Formula & Space group & Case & Method & Result \\
\hline
Au3AlO6 & C2/c & at 300 K & ML-DFT-r2SCAN & tunnelling percent of conductivity 1.9 \\
monoclinic C₁₆H₁₇NO₄SZn & P2₁, monoclinic & - & ML-r²SCAN+rVV10 shifted to the HSE06 gap & direct absorption at 589 nm 0.0 per μm \\